Mg6RhP2 in P-62m by ML-r2SCAN => modulus of rigidity 36.7 GPa
Ti2WMg6 in P6222, #180 by ML-r2SCAN => modulus of rigidity 35.2 GPa
AcTi2Nb2CoTe13 in C2/m, #12 by ML-r²SCAN+rVV10 => modulus of rigidity 17.9 GPa
W4MoO12 in P1, #1 by ML-r2SCAN => modulus of rigidity 85 GPa
Rb2SiS3 in C2/m, #12 by ML-r2SCAN => modulus of rigidity 7.9 GPa
Y3ZrCo4 in P4/mmm, #123 by ML-r2SCAN => modulus of rigidity 55 GPa
Sc29C31 in P-1, #2 by ML-r2SCAN => modulus of rigidity 102 GPa
LiCuMg3Te4 in R3m, #160 by ML-r2SCAN => modulus of rigidity 17.0 GPa
TiCu3Al2 in P63/mmc, #194 by ML-r2SCAN => modulus of rigidity 66 GPa
Rb2BaCr2O8 in R-3m, #166 by ML-r2SCAN => modulus of rigidity 17.3 GPa
PbZn11Ti24O60 in Imm2, #44 by ML-r2SCAN => modulus of rigidity 60 GPa
Mg4BiTe4Se in I-4 by ML-r²SCAN+rVV10 => modulus of rigidity 7.9 GPa